Machine-learning estimates, not calculations

Q: What does ML-r2SCAN+rVV10 give for hexagonal AuSn(0001) on tetragonal NbPd3(101)?
A: The separation work is 3.45 J m⁻².

Task: estimate the ML-r2SCAN+rVV10 result for orthorhombic TiGe2(010) on cubic AlSb(111)B (remark: this method failed a lab check: work of separation).
Answer: separation work 1.31 J m⁻²